- Cu(111)/BaF$_{2}$(110): ML-r2SCAN+rVV10 (remark: this method failed a lab check) W$_{sep}$ 0.4 J m-2
- NbNi$_{3}$ in contact with CdTe(001): ML-DFT (r2SCAN) areal energy density of the interface 1.1 J m-2
- zirconium (Im$\bar{3}$m, No. 229), dilute Ag dopant: ML-DFT (r2SCAN) heat of solution with respect to the pure elemental solute 0.1 eV
- GaN–a-La$_{0.7}$B$_{0.3}$O$_{1.09}$N$_{0.27}$ interface: ML-r2SCAN with hybrid band edges (remark: a learned potential made the glass; this method failed a lab check) ΔE$_{c}$ (insulator relative to the semiconductor) 1.6 eV
- TiTaNb$_{3}$Te$_{2}$Se$_{6}$ (P$\bar{3}$m1, No. 164): ML-DFT (r2SCAN) estimated band gap 0.0 eV
- Co$_{2}$VN$_{3}$ (cobalt vanadium nitride) (Imm2, No. 44): ML-DFT (r2SCAN) K$_{0}$ 166 GPa
- Nd$_{2}$Ti$_{2}$Cd$_{2}$O$_{9}$ (neodymium titanium cadmium oxide) (Cmmm, No. 65), (110) facet: an ML model of the study of adsorption in HSE06+D4 (starting from r2SCAN's structures) adsorption energy E$_{ads}$ of OH calculated using HSE06 with the D4 dispersion correction 1.4 eV
- MgPtCl6 (R-3): ML-DFT (r2SCAN) high-frequency dielectric constant 3.9
- Ti$_{2}$Ga in contact with CdS(10$\bar{1}$0): ML-r2SCAN with HSE06 band edges (remark: this method failed a lab check) Schottky barrier to the conduction band 0.1 eV
- BiSr$_{2}$O$_{4}$Cl (P3$_{2}$, No. 145), $\mathrm{V_{Sr}}$, in the growth that favours it most: ML-r2SCAN with HSE06 band edges (remark: further charges may be stable) formation energy ΔE$_{f}$ with the Fermi level at the center of the bandgap 3.1 eV
- HfZn2Cu6O7 (Pm): ML-DFT (r2SCAN) E$_{form}$ -1.3 eV/atom
- K$_{2}$Co(H$_{2}$P$_{2}$O$_{7}$)$_{2}$·2H$_{2}$O (P$\bar{1}$, No. 2): ML-DFT (r2SCAN) (remark: without LO-TO splitting) highest Γ-point phonon frequency 3444 cm-1
- In3AlAs4 (I-42m), Al and In on each other's sites, charge: 0: ML-r2SCAN+rVV10 E$_{f}$ (close antisite pair) 0.0 eV
- Sr$_{2}$Zn$_{2}$O$_{2}$TeS (P3m1, No. 156): ML-hybrid DFT (HSE06) high-frequency dielectric constant 4.7
- Mg$_{2}$InSn$_{3}$ intermetallic (P4/mmm, No. 123), one tin and one magnesium atom with their lattice sites swapped, charge: 0: ML-DFT (r2SCAN) E$_{f}$ (close antisite pair) 0.3 eV
- ordered Hf$_{0.875}$Zr$_{0.125}$O$_{2}$ (P$\bar{1}$, No. 2), $\mathrm{Al_{Hf}}$: ML-r2SCAN with HSE06 band edges (remark: further charges may be stable) acceptor ionization energy (-/0) 1.0 eV
- Mn2Sn (P63/mmc), Sn and Mn on each other's sites, charge: 0: ML-DFT (r2SCAN) E$_{f}$ (close antisite pair) 1.1 eV
- ML GeS in contact with Ta(110): ML-r2SCAN+rVV10 unrelaxed work of separation W$_{sep}$ 5.1 J m-2
- K$_{2}$PdSi$_{5}$S$_{12}$ (C2/m, No. 12), $\mathrm{Fe_{Pd}}$: ML-r2SCAN+rVV10 with HSE06 band edges (remark: further charges may be stable) donor level (0/+) above E$_{v}$ 0.8 eV
- LuFeC (lutetium iron carbide) (P4/mmm, No. 123), (110) facet: ML-DFT (r2SCAN) surface energy 1.7 J m-2
- orthorhombic Ca$_{2}$Ge(100)/orthorhombic MoO$_{3}$(100): ML-r2SCAN+rVV10 (remark: this method failed a lab check) W$_{sep}$ 2.4 J m-2
- Rb2TlInBr4 (P2/m): ML-r2SCAN+rVV10 K$_{0}$ 18 GPa
- triclinic CrSiGe2Bi6S16 (#1), at 300 K: ML-DFT (r2SCAN) k$_{L}$ (no isotope scattering) 0.7 W/(m K)
- MnGe$_{3}$Se$_{8}$ (R$\bar{3}$m, No. 166): ML-r2SCAN+rVV10 unscreened plasma frequency 1.4 eV